Crystal & Theory & Remark & Φ$_{Bn}$ [eV] \\
\hline
monolayer GaS on Cu(110) & ML-r2SCAN+rVV10 with HSE06 band edges & this method failed a lab check & 0.51 \\
1L-WSi$_2$N$_4$ contacted by 1T-TaS$_2$ & ML-r2SCAN+rVV10 with HSE06 band edges & this method failed a lab check & 2.18 \\